Crystal, Theory, Remark, Work of separation W_sep without relaxation [J/m2]
crystalline NbAlN2 deposited on a-HfO2, ML-r²SCAN, a learned potential made the glass, 2.95
crystalline Pd3Mo deposited on a-SiO2, ML-r²SCAN, a learned potential made the glass, 0.81
SrZr deposited on a-SiO2, ML-r²SCAN, a learned potential made the glass, 2.73
BeMn deposited on a-Al2O3, ML-r²SCAN, a learned potential made the glass, 2.35
RhLu deposited on a-Al2O3, ML-r²SCAN, a learned potential made the glass, 2.76
Ti deposited on a-ZrO2, ML-r²SCAN, a learned potential made the glass, 4.85
"crystalline ZrTl deposited on a-HfSiO4, interfacial oxygen 2 nm⁻²", ML-r²SCAN, a learned potential made the glass, 1.96
Ni3Pt deposited on a-Al2O3, ML-r²SCAN, a learned potential made the glass, 1.54
largely disordered BeZr on amorphous Al2O3, ML-r²SCAN, a learned potential made the glass, 3.91
Ca3Cr on amorphous ZrO2, ML-r²SCAN, a learned potential made the glass, 3.54
"largely disordered Mg deposited on a-Al2O3, interfacial oxygen 7 nm⁻²", ML-r²SCAN, a learned potential made the glass, 2.93
"Be3W deposited on a-ZrO2, interfacial oxygen 2 nm⁻²", ML-r²SCAN, a learned potential made the glass, 3.70
Ga3Ti on amorphous Al2O3, ML-r²SCAN, a learned potential made the glass, 0.83
Ru on amorphous SiO2, ML-r²SCAN, a learned potential made the glass, 0.88
MnPt deposited on a-ZrO2, ML-r²SCAN, a learned potential made the glass, 2.13
Zr3Ba deposited on a-Al2O3, ML-r²SCAN, a learned potential made the glass, 2.23